Task: estimate the ML-HSE06 result for FeGeON (space group P4/nmm).
Answer: predicted band gap 0.6 eV